Estimates for ideal, clean interfaces

Pm-3m RuAl(100) on P4/nmm LaCuOS(101) / ML-r2SCAN+rVV10 (remark: this method failed a lab check: work of separation) / work of separation (WoS) 2.3 J m-2
cubic Fe3O4(100) on antiperovskite Ti3AlN(110) / ML-r2SCAN+rVV10 / work of separation (WoS) 4.1 J m-2